Surrogate-model predictions for possibly hypothetical materials

1. GeTaVO6 (P-31c): ML-r2SCAN+U electron effective mass 3 m_e
2. Bi(0001)/1L-arsenene contact: ML-r2SCAN+rVV10 with HSE06 band edges (remark: this method failed a lab check) Schottky barrier height for electrons 0.5 eV
3. Zn₂SiO₄-IV, Si-site As: an ML model of the study of a defect (r2SCAN, against HSE06's band edges, with one trapped carrier's self-interaction removed) (remark: further charges may be stable) defect formation energy (DFE) with E_F at the center of the band gap, under defect-favoring growth conditions 0.0 eV
4. SrMnN (strontium manganese nitride) (P4₂/mmc): ML-HSE06 estimated band gap 0.0 eV
5. β-Al₁.₂₅In₀.₂₅Ga₀.₅O₃/β-AlGa₀.₅In₀.₅O₃ heterostructure on a (001) β-Al₁.₅In₀.₅O₃ substrate: an ML model of a dielectric-dependent hybrid + spin-orbit coupling (remark: this method failed a lab check) band offset VBM(β-Al₁.₂₅In₀.₂₅Ga₀.₅O₃) − VBM(β-AlIn₀.₅Ga₀.₅O₃) -0.3 eV
6. LaBi₃Sn₃Se₃S₉ (R3c), temperature: 300: ML-r2SCAN isotopically pure average lattice thermal conductivity at room temperature (r2SCAN, BTE) 0.7 W m⁻¹ K⁻¹
7. Cd₅Se₄O (R3m): ML-r2SCAN and r2SCAN+rVV10 optical dielectric constant 6.7
8. Nd7O5(SeO3)4Br3 (P-1): ML-r2SCAN electron effective mass 3 m_e
9. Yb₂Ta₃Si₄ (ytterbium tantalum silicide) (P2₁/c), (100) surface: ML-r2SCAN surface energy 1.6 J/m2
10. Lu₂V₂O₇ (lutetium vanadium oxide) (P1), (102̄) surface: ML-r2SCAN+U ionization potential (IP) 4.6 eV
11. Hg₀.₀₆₂₅Cd₀.₉₃₇₅S₀.₂₅Se₀.₇₅/Ga₀.₆₂₅Al₀.₃₇₅Sb heterostructure on a (001) GaSb substrate: ML-HSE06 + spin-orbit coupling (remark: this method failed a lab check) band offset VBM(Hg₀.₀₆₂₅Cd₀.₉₃₇₅S₀.₂₅Se₀.₇₅) − VBM(Al₀.₃₇₅Ga₀.₆₂₅Sb) -1.3 eV
12. Sr-Ag-In compound Sr₄AgIn₃ (R3m), (112̄0) surface: ML-r2SCAN work function φ 2.8 eV
13. ScAu gate electrode on a-Al₂O₃: ML-r2SCAN (remark: a learned potential made the glass; this method failed a lab check) effective work function 3.6 eV
14. 43SnO₂–40TeO₂–17ZnO glass (mol%): ML-r2SCAN+rVV10 (remark: a learned potential made the glass) density (d) 5.9 g cm⁻³
15. 51HfO₂–49MgO glass (mol%): ML-r2SCAN+rVV10 (remark: a learned potential made the glass) formation energy per atom (E_form) -3.4 eV atom⁻¹
16. Y-Co-Zn compound YCo₃Zn (I4mm): ML-r2SCAN formation enthalpy -0.1 eV atom⁻¹